Machine-learning estimates, not calculations

ML-estimated r2SCAN+rVV10 predicts that Pnma Pd$_{3}$B(001)/R$\bar{3}$c LaCuO$_{3}$(10$\bar{1}$4) has a work of interfacial separation of 2.56 J/m^2.
ML-estimated r2SCAN+rVV10 predicts that Cmcm ZrSi(001)/Fm$\bar{3}$m MgSe(100) (remark: this method failed a lab check: work of separation) has a work of interfacial separation of 0.86 J/m^2.
ML-estimated r2SCAN+rVV10 predicts that Fm$\bar{3}$m Rh(111)/C2/c SnNb$_{2}$O$_{6}$(100) (remark: this method failed a lab check: work of separation) has a work of interfacial separation of 1.37 J/m^2.
ML-estimated r2SCAN+rVV10 predicts that Im-3m Li(111) on I-42m V3S(110) has a work of interfacial separation of 1.71 J/m^2.
ML-estimated r2SCAN+rVV10 gives Pm-3m SrTiO3(100) on Pnnm OsP2(101) a work of interfacial separation of 1.3 J/m^2.
ML-estimated r2SCAN+rVV10 predicts that P63/mmc V2AlC(0001) on P6/mmm SrPd5(0001) has a work of interfacial separation of 4.81 J/m^2.
ML-estimated r2SCAN+rVV10 gives Pm$\bar{3}$m CsCl(100)/R$\bar{3}$ CaSnO$_{3}$(10$\bar{1}$4) a work of interfacial separation of 0.64 J/m^2.
ML-estimated r2SCAN+rVV10 gives P6/mmm MgB$_{2}$(10$\bar{1}$1)/Pm$\bar{3}$m PrCd(110) a work of interfacial separation of 2.08 J/m^2.
ML-estimated r2SCAN+rVV10 predicts that the Ag(111)/cubic perovskite-structured KMgF$_{3}$(110) interface (remark: this method failed a lab check: a work of adhesion's change between two substrates) has a work of separation (WoS) of 0.42 J/m^2.
ML-estimated r2SCAN+rVV10 gives P63/mmc Tl(0001) on Fd-3m ScNi2(100) a work of interfacial separation of 2.08 J/m^2.
ML-estimated r2SCAN+rVV10 predicts that Pm-3m ScPd3(100) on Im-3m Fe(110) has a work of interfacial separation of 3.79 J/m^2.
ML-estimated r2SCAN+rVV10 gives Pm$\bar{3}$m Cu$_{3}$Au(110)/Fm$\bar{3}$m Au(100) a work of interfacial separation of 2.92 J/m^2.
ML-estimated r2SCAN+rVV10 gives Pbcn FeAl$_{3}$Si$_{2}$(001)/Pnma TiB(001) a work of interfacial separation of 4.14 J/m^2.
ML-estimated r2SCAN+rVV10 predicts that Pnma TiB(001)/Fm$\bar{3}$m SnF$_{3}$(100) (remark: this method failed a lab check: work of separation) has a work of interfacial separation of 3.49 J/m^2.
ML-estimated r2SCAN+rVV10 predicts that Fm$\bar{3}$m LaSe(100)/P6$_{3}$/mmc SrAgP(10$\bar{1}$4) (remark: this method failed a lab check: work of separation) has a work of interfacial separation of 0.9 J/m^2.
ML-estimated r2SCAN+rVV10 predicts that P6$_{3}$/mmc Pr(0001)/Fm$\bar{3}$m SrCl$_{2}$(111) (remark: this method failed a lab check: work of separation) has a work of interfacial separation of 0.45 J/m^2.